Estimates only: a machine-learned model predicted what each named method would give, and no value below is a calculation or measurement. Some random noise has been added.

ML-r2SCAN meta-GGA | the bismuth-on-Ge substitution at the interface of Ge(111) with an overlayer of PtGe2 (CaCl2 type) (remark: an idealized interface) | segregation energy (final minus initial energy as the dopant leaves the semiconductor interior for the best interface site) | -1.2 eV
This section concerns a single cobalt interstitial where YB12 meets Si(110) (remark: an idealized interface), whose bulk-to-interface transfer energy (dopant energy at the best interface site minus that in the semiconductor) in ML-r2SCAN meta-GGA is about -0.72 eV.
For a system consisting of a single zinc atom replacing Ge placed at the NiSi2-on-Ge(110) interface (remark: an idealized interface), the ML-r2SCAN meta-GGA dopant segregation energy (positive if the dopant prefers the semiconductor interior to every interface site) is -0.9 eV.
The ML-r2SCAN meta-GGA data give the interface segregation energy for interstitial zirconium at the plane of contact between Y3Ge5 and Si(111) (remark: an idealized interface) as -0.3 eV.
The predicted segregation energy (best interface site versus semiconductor bulk, negative values favour pile-up) for an interstitial hafnium atom at the interface of CoAl on Si(001) (remark: an idealized interface), using ML-r2SCAN meta-GGA, is -2.92 eV.
Modelling the zinc interstitial located at the SiGe(001)/CaGe boundary (remark: an idealized interface) with ML-r2SCAN meta-GGA, one finds that the segregation energy (best interface site versus semiconductor bulk, negative values favour pile-up) is about -1.4 eV.
For the interfacial segregation energy of the Yb (fcc)/Ge(111) interface with a single zinc atom replacing Ge (remark: an idealized interface), ML-r2SCAN meta-GGA yields -0.7 eV.
The ML-r2SCAN meta-GGA prediction for the minimum segregation energy (interface minus semiconductor interior, at the most favourable site) of iron at an interstitial site located at the Si(001)/In0.8Nb0.2O1.7 boundary (remark: an idealized interface; a learned potential made the glass) is -1.2 eV.
Using ML-r2SCAN meta-GGA, we find that the interfacial dopant segregation energy for magnesium occupying one Si site at the interface between Cr and Si(001) (remark: an idealized interface) is -2.88 eV.
The interface segregation energy (referenced to the dopant inside the semiconductor, negative if the best interface site attracts it) that ML-r2SCAN meta-GGA assigns to interstitial ruthenium at an interface site in the LaGe (relaxed from COD 7222537)/Si(111) stack (remark: an idealized interface) is about -1.74 eV.
Within the ML-r2SCAN meta-GGA approximation, the interfacial segregation energy for magnesium occupying one Ge site at the interface of PdSi on Ge(111) (remark: an idealized interface) takes the value -2.2 eV.
Going by ML-r2SCAN meta-GGA, the bulk-to-interface transfer energy (dopant energy at the best interface site minus that in the semiconductor) for substitutional phosphorus where Sr meets Si(110) (remark: an idealized interface) should be -1.72 eV.
In the case of sulfur at a site normally held by Ge at the boundary between Ge(001) and a film of Rh2Sn (remark: an idealized interface), the interfacial segregation energy (energy at the preferred interface site, taking the semiconductor interior as zero) from ML-r2SCAN meta-GGA is -1.9 eV.
According to ML-r2SCAN meta-GGA, the segregation energy per dopant atom for the Ho2Si2O7/Si(001) heterointerface hosting magnesium on a host lattice site (remark: an idealized interface; a learned potential made the glass) equals -1.5 eV.
